Estimates from a network trained on simulations for materials that may not exist.

1. Zn₄TiO₅ in P1̄, triclinic: ML-r²SCAN+U vibrational free energy (50 K) 56.7 meV/atom
2. Rh(111) coating on PdCoO₂(011̄1) (delafossite structure): ML-r²SCAN+rVV10 (remark: this method failed a lab check) work of adhesion (at most twice the metal's surface energy) 2.58 J/m²
3. ZnAg₂HgTeS₂ in C2, monoclinic: ML-r²SCAN + spin-orbit coupling conduction spin splitting coefficient α 0.5494 eV Å
4. Mn₃AuSi₃Ge₂ in P6̄2m, hexagonal: ML-r2SCAN meta-GGA absorption of a small sphere in water (700 to 1350 nm) 4.15 μm²/μm³
5. Ti₉Si₃₂Ni₉ in C2/m, monoclinic: ML-r2SCAN meta-GGA interband ε2 (1.25 eV) 28.9
6. KCaSbBr₆ in P312, trigonal: ML-r²SCAN+rVV10 formation energy with spin-orbit coupling -1.49 eV/atom
7. Sc₄NiPt₃ in P4/mmm, tetragonal: ML-r2SCAN meta-GGA reflectance (450 nm) 25.3 %
8. CaHf₂Al₈Zn₄Au₂ in I4/mmm, tetragonal: ML-r2SCAN meta-GGA elastic constant (C12) 59 GPa
9. In₆TeO₁₂ in R3̄, rhombohedral: ML-r2SCAN meta-GGA distance to the next conduction band 3.61 eV
10. KYMgI₆ in P3̄1c, trigonal: ML-r²SCAN + spin-orbit coupling conduction spin splitting coefficient α 0.0000 eV Å
11. BaIn₂Se₄ in Fddd, orthorhombic, native Se interstitial (Seᵢ), growth conditions most conducive to defect formation: ML-r²SCAN+rVV10 with HSE06 band edges (remark: further charges may be stable) formation energy with Fermi level at valence band top (charge 0) 0.60 eV
12. CdTiGe₂O₇ in R3̄m, rhombohedral, T = 300 K: ML-r2SCAN meta-GGA lattice thermal diffusivity 1.39 mm²/s
13. Lu3Pd2Ga9 in Immm: ML-r2SCAN meta-GGA Debye temperature 318 K
14. Y₄Ni₂Ga₅ in P2/m, monoclinic: ML-r2SCAN meta-GGA bulk over shear modulus 2.22
15. GaGeTe(0001) on CuInSe₂(110): ML-r²SCAN+rVV10 with HSE06 band edges conduction offset (film less substrate) 0.62 eV
16. La₃ScO₆ in Cmc2₁, orthorhombic, vacancy on the O sublattice (V_O): ML-r²SCAN with HSE06 band edges (remark: further charges may be stable) transition level below conduction band (0/-1) 0.42 eV
17. MgSnGa₂ in P4/mmm, tetragonal: ML-r2SCAN meta-GGA bulk over shear modulus 5.69
18. Sr5SnGa2 in I4/mcm: ML-r2SCAN meta-GGA rms Fermi velocity 2.53 ×10⁵ m/s
19. Ho₂InCo₅S₁₁ in Fmm2, orthorhombic: ML-r²SCAN+U and HSE06 largest harvesting figure 0.75 GPa
20. CuAlSi₂N₄ in P4₂/mcm, tetragonal, T = 300 K: ML-r2SCAN meta-GGA heat capacity weighted anharmonic linewidth percent of frequency 0.81
21. LaCa₂Rh₂ in C2/m, monoclinic: ML-r2SCAN meta-GGA wavelength (dip in reflectance) 489 nm
22. CrSnO(BO₃) in Pnma, orthorhombic: ML-r²SCAN+U Young's modulus 141 GPa
23. TiPdSi in Pnma, orthorhombic, (0 0 1) surface plane: ML-r2SCAN meta-GGA tensile surface stress averaged over directions 2.14 N/m
24. scheelite RaMoO₄, native O interstitial (Oᵢ), growth conditions most conducive to defect formation: ML-r²SCAN with HSE06 band edges (remark: further charges may be stable) formation energy with Fermi level at valence band top (charge 0) 2.16 eV